Within ML-HSE06, K2AsNbO6 in R3, No. 146 is found to have an electronic permittivity of 3.23. V3O2F5 in Immm, No. 71 was studied in ML-HSE06, where its electronic permittivity equals 3.07. C10H10BiBr5N2 in P-1, No. 2 was studied in ML-HSE06, where its electronic permittivity equals 3.51. Within ML-r2SCAN and r2SCAN+rVV10, Ga2AlAsSe3 in Cm is found to have an electronic permittivity of 7.39. ZnMnTeO6 in Cc was studied in ML-r2SCAN+U and HSE06, where its electronic permittivity equals 4.78. Within ML-HSE06, Ga5Bi3S12 in P-1, No. 2 is found to have an electronic permittivity of 7.10. GaTlSeO4 in P21, No. 4 was studied in ML-HSE06, where its electronic permittivity equals 3.47. Within ML-r2SCAN, AlAsP2N4 in I-42d, No. 122 is found to have an electronic permittivity by r2SCAN of 5.10.